* NiGa15Si8Se8 [C2, no. 5]: ML-r2SCAN+rVV10 formation enthalpy -0.3 eV atom⁻¹
* ScZr3Zn8 [R3m, no. 160]: ML-r2SCAN meta-GGA formation enthalpy -0.3 eV atom⁻¹
* CsMn3Re4O12·4H2O [Imm2, no. 44]: ML-r2SCAN meta-GGA formation enthalpy -1.5 eV atom⁻¹
* La4As3S [Cmmm, no. 65]: ML-r2SCAN+rVV10 formation enthalpy -2.0 eV atom⁻¹